Machine-learning estimates, not calculations

{"formula": "4H-silicon carbide", "case": "chlorine–fluorine complex (Cl(Si)–F(i))", "xc": "surrogate HSE06 hybrid DFT", "Eb for EF at the VBM (isolated defects minus complex) [eV]": 0.95}
{"formula": "monoclinic hafnia", "case": "niobium–iron complex (Nb(Hf)–Fe(i))", "xc": "ML-HSE06 hybrid DFT", "Eb for Nb(Hf)^-1 + Fe(i)^-1 ⇌ (Nb(Hf)-Fe(i))^-2 (isolated defects minus complex) [eV]": 0.3}